Predictions of a model fitted to DFT for known or invented materials (not simulated directly):

Within ML-HSE06+SOC, Hg0.125Zn0.875Se/ZnTe on In0.25Ga0.75As(001) (remark: this method failed a lab check) is found to have a conduction band offset Ec(second layer) − Ec(first layer) of 0.97 eV.